Estimates for ideal, clean interfaces

* film of cubic YRh₂(100) on orthorhombic ZrO₂(100): ML-estimated r2SCAN+rVV10 (remark: this method failed a lab check: work of separation) work of separation 2.2 J/m²
* film of trigonal Ag₂F(101̄0) on monoclinic MoO₂(100): ML-estimated r2SCAN+rVV10 work of separation 1.58 J/m²
* film of cubic CoSi₂(110) on cubic NaI(110): ML-estimated r2SCAN+rVV10 (remark: this method failed a lab check: work of separation) work of separation 0.57 J/m²
* Pm-3m RuAl(110) on P42/mnm MoO2(001): ML-estimated r2SCAN+rVV10 work of separation 2.45 J/m²
* CoAl(110) on Zr-ended SrZrO3(010) (orthorhombic perovskite structure): ML-estimated r2SCAN+rVV10 (remark: this method failed a lab check: a work of adhesion's change between two substrates) work of separation 1.32 J/m²
* film of orthorhombic CoGe₂(111) on cubic Ge(110): ML-estimated r2SCAN+rVV10 (remark: this method failed a lab check: work of separation) work of separation 1.71 J/m²
* film of orthorhombic MgGeN₂(010) on hexagonal K₃As(0001): ML-estimated r2SCAN+rVV10 work of separation 0.59 J/m²
* Pnma PbBr2(001) on R-3m Bi2Se3(0001): ML-estimated r2SCAN+rVV10 work of separation 0.19 J/m²
* film of tetragonal CuAl₂(110) on cubic Ag(111): ML-estimated r2SCAN+rVV10 work of separation 2.28 J/m²
* film of tetragonal SmSF(001) on trigonal BaMg₂As₂(0001): ML-estimated r2SCAN+rVV10 work of separation 0.76 J/m²
* film of tetragonal CuAu(110) on tetragonal CuInSe₂(110): ML-estimated r2SCAN+rVV10 (remark: this method failed a lab check: work of separation) work of separation 1.23 J/m²
* film of tetragonal TiH₂(112) on monoclinic TiO(201̄): ML-estimated r2SCAN+rVV10 work of separation 2.62 J/m²
* P6/mmm MgB2(10-11) on Fm-3m ScSb(100): ML-estimated r2SCAN+rVV10 work of separation 1.49 J/m²
* Pnnm Pd2B(110) on Cmcm HfGe2(001): ML-estimated r2SCAN+rVV10 work of separation 2.32 J/m²
* film of Sr(111) on HfGeO₄(112) (scheelite type): ML-estimated r2SCAN+rVV10 (remark: this method failed a lab check: a work of adhesion's change between two substrates) work of separation 2.47 J/m²
* film of cubic MgPd(110) on rhombohedral PrAlO₃(101̄4): ML-estimated r2SCAN+rVV10 (remark: this method failed a lab check: work of separation) work of separation 1.42 J/m²